Machine-learning estimates, not calculations

diamond-cubic Ge, interstitial H neighboring a substitutional Te dopant by surrogate HSE06 -> pair binding energy (neutral defects, isolated defects minus complex) 1.82 eV
α-quartz SiO₂, interstitial Fe (Feᵢ) diffusion, charge state 0 by ML-HSE06 -> migration barrier 0.3 eV
wurtzite GaN (space group P63mc), interstitial N next to interstitial vanadium (V, which isn't a vacancy) by estimated HSE06 -> pair binding energy (neutral defects, isolated defects minus complex) 2.58 eV
BN (space group F-43m), F on N's site next to S on N's site by surrogate HSE06 (remark: shallow levels aren't counted) -> ε(3+/2+) − E_v 2.49 eV
zinc-blende GaAs, Na substitutional on Ga neighboring a Cu substitutional on Ga by ML-estimated HSE06 -> pair binding energy (E_F at midgap, isolated defects minus complex) -0.37 eV
CaF₂ (space group Fm-3m), Te substitutional on F neighboring a Be substitutional on Ca by ML-predicted HSE06 -> pair binding energy ((Be_Ca-Te_F)′′′ from Be_Ca′′ + Te_F′, isolated defects minus complex) 0.78 eV
zircon-type HfSiO₄, missing Si atom neighboring a Cd substitutional on Si by estimated HSE06 (remark: shallow levels aren't counted) -> ε(0/-) − E_v 1.76 eV
Ga2O3 (space group C2/m), He migration by the interstitial mechanism, β-phase, charge 0 by surrogate HSE06 -> migration barrier 0.52 eV
diamond cubic Si (space group Fd-3m), C on Si's site next to P on Si's site by ML-predicted HSE06 -> pair binding energy (E_F at the CBM, isolated defects minus complex) 0.17 eV
alpha-quartz GeO₂ (space group P3₁21), interstitial Fe neighboring a Hf substitutional on Ge by estimated HSE06 (remark: shallow levels aren't counted) -> ε(2+/+) − E_v 2.11 eV
zinc-blende ZnS (space group F-43m), Ga on Zn's site next to interstitial Li by surrogate HSE06 (remark: shallow levels aren't counted) -> ε(2+/0) − E_v 2.42 eV
bixbyite In₂O₃ (space group Ia-3), interstitial Be neighboring a Si substitutional on O by ML-estimated HSE06 -> pair binding energy (E_F at the CBM, isolated defects minus complex) 1.43 eV
β-Si₃N₄ (space group P6₃/m), interstitial O neighboring a Se substitutional on N by ML-estimated HSE06 (remark: shallow levels aren't counted) -> ε(+/-) − E_v 1.67 eV
m-ZrO₂, Ta substitutional on Zr neighboring a B substitutional on Zr by estimated HSE06 -> pair binding energy ((B_Zr-Ta_Zr)•• from B_Zr• + Ta_Zr•, isolated defects minus complex) 0.1 eV
monoclinic HfO2 (space group P21/c), Ba on Hf's site next to La on Hf's site by estimated HSE06 (remark: shallow levels aren't counted) -> ε(-/3-) − E_v 1.86 eV
zinc-blende ZnTe, interstitial Si (Siᵢ) diffusion, charge state +2 by ML-estimated r2SCAN -> migration barrier 0.71 eV
4H-SiC, interstitial Li neighboring a Se substitutional on C by surrogate HSE06 (remark: shallow levels aren't counted) -> ε(3+/+) − E_v 1.7 eV
cubic ZnSe, missing Se atom neighboring a K substitutional on Zn by ML-HSE06 (remark: shallow levels aren't counted) -> ε(+/-) − E_v 1.75 eV
antiferrodistortive SrTiO₃, Ga substitutional on Ti neighboring a Be substitutional on Sr by ML-predicted HSE06 (remark: shallow levels aren't counted) -> ε(0/-) − E_v 0.56 eV
wurtzite ZnO (space group P63mc), Ca on Zn's site next to interstitial H by ML-HSE06 -> pair binding energy (neutral defects, isolated defects minus complex) 0.23 eV
wurtzite AlN, Ge substitutional on Al neighboring an As substitutional on N by ML-predicted HSE06 -> pair binding energy ((As_N-Ge_Al)′ from As_N× + Ge_Al′, isolated defects minus complex) 0.9 eV
MgO (space group Fm-3m), Mn on Mg's site next to N on O's site by surrogate HSE06 (remark: shallow levels aren't counted) -> ε(2+/+) − E_v 1.21 eV
C (space group Fd-3m), substitutional Be dopant neighboring a substitutional Be dopant by ML-HSE06 -> pair binding energy ((Be_C-Be_C)• from Be_C× + Be_C•, isolated defects minus complex) 4.34 eV
cuprite Cu₂O, Ga substitutional on Cu neighboring a Be substitutional on Cu by ML-HSE06 -> pair binding energy (E_F at the VBM, isolated defects minus complex) -1.72 eV
bixbyite Y₂O₃, diffusion of Y-site Ti via Y vacancies, charge state -4 by ML-HSE06 -> migration barrier 2.48 eV
CuAu-I ordered In₀.₅Ga₀.₅As (space group P-4m2), Zr substitutional on In neighboring a Te substitutional on As, an ordered alloy by ML-estimated HSE06 -> pair binding energy ((Te_As-Zr_In)•• from Te_As• + Zr_In•, isolated defects minus complex) -0.35 eV
zinc-blende GaSb, Zn substitutional on Ga neighboring a F substitutional on Sb by ML-estimated HSE06 -> pair binding energy ((F_Sb-Zn_Ga)′ from F_Sb× + Zn_Ga′, isolated defects minus complex) 0.41 eV
zinc-blende InP, diffusion of P-site C via P vacancies, charge state -2 by surrogate r2SCAN -> migration barrier 2.08 eV
InGaZnO4 (space group P2/m), S on O's site next to a vacancy of In, an ordered alloy by surrogate HSE06 (remark: shallow levels aren't counted) -> ε(0/-) − E_v 2.11 eV
molybdenite (MoS₂) (space group P6₃/mmc), F substitutional on S neighboring a B substitutional on Mo by estimated HSE06 -> pair binding energy ((B_Mo-F_S)′ from B_Mo′ + F_S×, isolated defects minus complex) 1.56 eV
rutile (TiO₂), interstitial N neighboring a Sc substitutional on Ti by surrogate HSE06 -> pair binding energy ((Sc_Ti-Nᵢ)•• from Sc_Ti′ + Nᵢ•••, isolated defects minus complex) 0.36 eV
c-BAs, Sn substitutional on B neighboring a Si substitutional on As by ML-HSE06 -> pair binding energy (E_F at the VBM, isolated defects minus complex) 0.69 eV